| formula | space group | theory | remark | result |
|---|---|---|---|---|
| ScAu2Sn(100) surface | Fm-3m, cubic | ML-RPBE | - | adsorption energy of H by RPBE 0.07 eV |
| RbSc4SnO2Ir2(001) surface | P4/mmm, tetragonal | ML-BEEF-vdW, on RPBE's structures | - | adsorption energy of N by BEEF-vdW 1.25 eV |
| Zn(0001) on B-ended Mo2B(001) (CuAl2 structure) | - | ML-r²SCAN+rVV10 | this method failed a lab check | work of separation 2.18 J/m² |
| WSb2O6 | P2_1, monoclinic | ML-HSE06 hybrid DFT | - | electronic permittivity 4.93 |
| amorphous Nb-Ga-Si-O (cation ratio Nb:Ga:Si = 72:20:8) | - | ML-r²SCAN+rVV10 | a learned potential made the glass | formation energy -2.71 eV/atom |
| ScGeIn | P-62m | ML-r2SCAN meta-GGA | - | shear modulus 29.6 GPa |
| Ta2Co2Rh | P4/mbm, tetragonal | ML-r2SCAN meta-GGA | - | bulk modulus 244 GPa |
| Ta3Y on amorphous HfO2 | - | ML-r2SCAN meta-GGA | a learned potential made the glass; this method failed a lab check | effective work function 3.35 eV |
| NbNi3 on top of diamond(110) | - | ML-r²SCAN with HSE06 band edges | this method failed a lab check | electron barrier 4.38 eV |
| Sc5SiSb4 | Cmcm, orthorhombic | ML-r2SCAN meta-GGA | - | plasma frequency 2.59 eV |
| ThOsSi | Pnma, orthorhombic | ML-r2SCAN meta-GGA | - | bulk modulus 156 GPa |
| Mg16Sn15RuO48(0001) surface | R3, rhombohedral | ML-r2SCAN meta-GGA | - | ionization energy 4.37 eV |
| ZrGa2 on top of In2AsP(110) | - | ML-r2SCAN meta-GGA | - | interface energy 0.68 J/m² |
| amorphous Hf1O1.71N0.19 on monolayer WS2 | - | ML-r²SCAN with hybrid band edges | a learned potential made the glass; this method failed a lab check | electron barrier 1.82 eV |
| amorphous gallium-yttrium-arsenic-selenium (23 at.% Ga, 20 at.% Y, 24 at.% As and 33 at.% Se) | - | an ML model of a learned potential | - | density 4.85 g/cm³ |
| Ba6La3Ti2Ga4Pt12 | Pmmm | ML-r2SCAN meta-GGA | - | estimated band gap 0.00 eV |